Machine-learning estimates, not calculations

Calculations on S on O's site next to W on Ga's site in beta-Ga2O3 (C2/m) with ML-HSE (remark: shallow levels aren't counted) yield a charge-state transition level (5+/7+) referenced to the VBM of 0.55 eV. With ML-estimated r²SCAN, we obtain for diffusion of Ni-site As via Ni vacancies in NiSi<sub>2</sub> (Fm-3m, No. 225) (fluorite-type) a migration barrier of 3.01 eV. Calculations on As on C's site next to In on C's site in 4H-SiC (P63mc) with estimated HSE (remark: shallow levels aren't counted) yield a charge-state transition level (1+/2+) referenced to the VBM of 0.74 eV. Calculations on Mo migration by the interstitial mechanism in Sc2O3 (Ia-3) (bixbyite, charge +1) with ML-r²SCAN yield a migration barrier of 1.99 eV. Calculations on a Fe dopant on a Zn site adjacent to a Mn dopant on a Zn site (Fe<sub>Zn</sub>–Mn<sub>Zn</sub>) in InGaZnO<sub>4</sub> (P2/m, No. 10) (an ordered alloy) with estimated HSE (remark: shallow levels aren't counted) yield a charge-state transition level (1+/2+) referenced to the VBM of 0.77 eV. With estimated HSE, we obtain for the Cu interstitial adjacent to interstitial Hf (Cu<sub>i</sub>–Hf<sub>i</sub>) in monoclinic HfO<sub>2</sub> (P2<sub>1</sub>/c, No. 14) (remark: shallow levels aren't counted) a charge-state transition level (4+/5+) referenced to the VBM of 3.26 eV. With surrogate HSE, we obtain for a Na dopant on an Al site adjacent to the Li interstitial (Na<sub>Al</sub>–Li<sub>i</sub>) in wurtzite AlN (P6<sub>3</sub>mc, No. 186) a pairing energy (positive = bound) for (Na<sub>Al</sub>-Li<sub>i</sub>)<sup>×</sup> from Na<sub>Al</sub>′ + Li<sub>i</sub><sup>•</sup> of 1.2 eV. With surrogate HSE, we obtain for Ge on a lattice site adjacent to the K interstitial (Ge<sub>Si</sub>–K<sub>i</sub>) in diamond cubic Si a pairing energy (positive = bound) for (Ge<sub>Si</sub>-K<sub>i</sub>)<sup>•</sup> from Ge<sub>Si</sub><sup>×</sup> + K<sub>i</sub><sup>•</sup> of 0.05 eV.